ML-r2SCAN+SOC predicts that C5H5Br2N3 (Pbcn, #60) has a r2SCAN gap with the coupling of 2.93 eV.